formula; space group; theory; remark; result
amorphous Si₀.₇₅Na₀.₁₆Ti₀.₀₉O₁.₇₆; -; ML-r2SCAN+rVV10; a learned potential made the glass; volumetric mass density 2.4 g/cm^3
amorphous Si55N29Ge16 oxynitride with 16% N; -; ML-r2SCAN meta-GGA; a learned potential made the glass; static k value 6.0
monolayer h-BN on a TaS₂ electrode; -; ML-r2SCAN+rVV10; -; W_ad (unrelaxed) 0.3 J/m^2
orthorhombic BaCu₄S₃ (010) with a tetragonal CuBSe₂ (101) overlayer; -; ML-r2SCAN+rVV10 with HSE06 band edges; -; E_v(CuBSe₂) - E_v(BaCu₄S₃) -0.3 eV
amorphous GeYOxNy (Ge:Y = 82:18, O:N = 63:37); -; an ML model of a learned potential; -; volumetric mass density 4.3 g/cm^3
KPbBi; C222₁; ML-r2SCAN meta-GGA; -; r2SCAN high-frequency relative permittivity 17
PdZn contact on O-terminated diamond (111); -; ML-r2SCAN with HSE06 band edges; this method failed a lab check; n-type Schottky barrier 4.1 eV
junction between Ga₀.₁₂₅In₀.₈₇₅As and AlSb₀.₅₆₂₅As₀.₄₃₇₅ on a (110) InAs substrate; -; ML-HSE06 + SOC; this method failed a lab check; E_c(AlAs₀.₄₃₇₅Sb₀.₅₆₂₅) - E_c(In₀.₈₇₅Ga₀.₁₂₅As) 1.3 eV
Na₂Ca₃Ge₂Te₄Se₂; R3̄m; ML-r2SCAN+rVV10; -; static dielectric constant 49
monoclinic Cu₂GeSe₃ (010) with a cubic GeTe (100) overlayer, fit 2; -; ML-r2SCAN+rVV10 with HSE06 band edges; -; E_v(GeTe) - E_v(Cu₂GeSe₃) 0.5 eV
In(SeO3)F; P21/m; ML-r2SCAN meta-GGA; without LO-TO splitting; maximum zone-center phonon frequency (no LO-TO splitting) 869 cm^-1
amorphous La₀.₃₈Ti₀.₂₂Ta₀.₂₂Si₀.₁₈O₁.₉₂; -; ML-r2SCAN with HSE06's shift; "a learned potential made the glass; this method failed a lab check"; estimated E_g (Tauc) 4.6 eV